# Learned estimates of DFT results for possibly hypothetical materials (not first-principles results)

- CoMn₂O₅(OH) (Cc): ML-HSE06 predicted band gap 2.49 eV
- InGaSeS₂ (R3m): ML-HSE06 predicted band gap 1.91 eV
- YBiIrO₆ (P3̄1c): ML-HSE06 predicted band gap 0.94 eV
- CrRhCeO₆ (Cm): ML-HSE06 predicted band gap 0.85 eV